{"formula": "Sn (100)/single-layer Sb2Te3 junction", "xc": "ML-r2SCAN+rVV10 with HSE06 band edges", "remark": "this method failed a lab check", "Schottky barrier Φn [eV]": -0.14}
{"formula": "Pt (111)/single-layer MoS2 junction", "xc": "ML-r2SCAN+rVV10 with HSE06 band edges", "remark": "this method failed a lab check", "Schottky barrier Φn [eV]": 0.88}